Surrogate-model predictions

- Pm-3m ScAl3(110) on Cmce CoGe2(111): ML-estimated r²SCAN+rVV10 work of separation W_sep 2.59 J/m^2
- La (111) deposited on ZrN (001): ML-estimated r²SCAN+rVV10 (remark: this method has passed no lab check, and failed one on pairs that react) work of separation W_sep 2.12 J/m^2
- P42/mnm IrO2(101) on P63/mmc Zr2InN(0001): ML-estimated r²SCAN+rVV10 work of separation W_sep 6.13 J/m^2
- P63/mmc Re(10-11) on P3221 SiO2(10-10): ML-estimated r²SCAN+rVV10 (remark: this method failed a lab check: work of separation) work of separation W_sep 2.77 J/m^2
- cubic CdSe (110) on tetragonal PbTiO₃ (210): ML-estimated r²SCAN+rVV10 work of separation W_sep 0.73 J/m^2
- orthorhombic HfSi (210) on orthorhombic InPO₄ (011): ML-estimated r²SCAN+rVV10 (remark: this method failed a lab check: work of separation) work of separation W_sep 1.81 J/m^2
- cubic CaS (100) on tetragonal MgGeAs₂ (100): ML-estimated r²SCAN+rVV10 work of separation W_sep 0.71 J/m^2
- cubic Ni (100) on hexagonal SrCuAs (101̄0): ML-estimated r²SCAN+rVV10 (remark: this method failed a lab check: work of separation) work of separation W_sep 1.77 J/m^2